According to ML-r²SCAN, amorphous B₀.₄₇Ti₀.₄₁Si₀.₁₂O₁.₇₇ (remark: a learned potential made the glass) has a static dielectric constant of 9.4. At the ML-r2SCAN with HSE06 band edges level, arsenic-site carbon (C_As) in Ba₃Sr₆Sb₂As₄O₂₄ in No. 4 (remark: further charges may be stable) shows a transition level above valence band (0/-1) of 1.60 eV. According to ML-r²SCAN, amorphous Si41Na32Y27 oxynitride with 50% N (remark: a learned potential made the glass) has a static dielectric constant of 11.5. According to ML-HSE, CaGdBiSeO₆ in No. 19 has a predicted band gap of 4.18 eV.